ML-DFT-r2SCAN gives Ti₂At₂S₅O₂₂ (Pnma, no. 62) a heat of formation of -1.6 eV atom⁻¹. ML-r²SCAN+rVV10 predicts that Cs₂SrCaCl₆ (R3, no. 146) has a heat of formation of -2.7 eV atom⁻¹. ML-DFT-r2SCAN gives Sr₃Al₂Ag₂Ge₁₅ (Fm3̄m, no. 225) a heat of formation of -0.2 eV atom⁻¹. ML-DFT-r2SCAN predicts that Mo₃GaSi₅ (Fmm2, no. 42) has a heat of formation of -0.4 eV atom⁻¹. ML-rev-vdW-DF2 predicts that BaMnF₆ (R3̄m, no. 166) has a heat of formation of -3.2 eV atom⁻¹. ML-r²SCAN+rVV10 gives Cs₂HCuBr₄ (Fddd, no. 70) a heat of formation of -1.2 eV atom⁻¹. ML-DFT-r2SCAN predicts that Ti₄IrBa (C2/m, no. 12) has a heat of formation of -0.2 eV atom⁻¹. ML-DFT-r2SCAN predicts that Ra₂In₄W₂O₁₁ (R3̄m, no. 166) has a heat of formation of -2.1 eV atom⁻¹.